According to ML-RPBE, calcium iridate(112) surface (No. 15) has an O adsorption energy (RPBE) of 1.0 eV.